ML estimates for possibly hypothetical materials (not calculations).

Within ML-r2SCAN, the (101) surface of Sr2Y2O5 (Pnma) is found to have an ionization potential of 4.25 eV.
Within ML-r²SCAN+rVV10, Ac2Zn3Br6F6 (P-1) is found to have a hole mass of 2.81 m_e.
Within ML-r2SCAN, Lu7Te6Mo6Ru2S4 (R-3m) is found to have an energy of formation of -1.05 eV per atom.
MoPO4·H2O (No. 15) was studied in ML-HSE06, where its predicted band gap equals 3.21 eV.
Within ML-r²SCAN+rVV10, amorphous Zr50Ta28Nb14Ti8 oxide (remark: a learned potential made the glass) is found to have a formation energy of -3.33 eV/atom.
Within ML-r2SCAN, amorphous tantalum-tellurium-selenium (58 at.% Ta, 22 at.% Te and 20 at.% Se) (remark: a learned potential made the glass) is found to have a static dielectric constant of 19.1.
LuSbO4 (No. 60) was studied in ML-HSE06, where its predicted band gap equals 4.44 eV.
an In3Sn/a-HfO2 gate stack was studied in ML-r2SCAN (remark: a learned potential made the glass; this method failed a lab check), where its effective work function equals 4.03 eV.